These calculated values have been blurred a little, so none is exact.

Entry for a substitutional silver impurity at the zinc site adjacent to a substitutional silicon impurity at the zinc site in wurtzite ZnO (No. 186): approximate hybrid DFT (HSE06) complex binding energy (positive means attraction) for neutral pair from neutral constituents = about 2.7 eV.
Within approximate PBE0, the (1-/2-) charge transition level above the VBM for B on Si's site next to B on Si's site in Si2N2O (Cmc21) comes to 2.8 eV.
Checked the approximate PBE0 complex binding energy (positive means attraction) for Zr_Al¹⁺ + Zr_Al¹⁺ → (Zr_Al–Zr_Al)²⁺ for Zr on Al's site next to Zr on Al's site in α-Al2O3 (R-3c) and got about -0.63 eV.
Method: approximate r2SCAN+rVV10 with HSE06 band edges; property: Ev(bottom layer) - Ev(top layer); structure: antimonene/In2Se3-tet bilayer (remark: this method failed a lab check: barrier for holes); value: -0.5 eV.
The Ev(first layer) - Ev(second layer) obtained with approximate dielectric-dependent hybrid + SOC for the BiAlxSc1−xO3 (x = 0.5)/Ba0.5Ca0.5Hf0.25Ti0.75O3 heterojunction (substrate: BiAl0.5Sc0.5O3(001)) is about 1.07 eV.
Result for C in place of Ge or Si at the interface of Si0.5Ge0.5 on Ge(001) (1.55×10¹⁴ per cm²) (remark: the alloy is an ordered stand-in), approximate DFT (r2SCAN) level, ΔE (substituting for Ge in bulk Si0.5Ge0.5, relative to the main interface site): 0.1 eV.
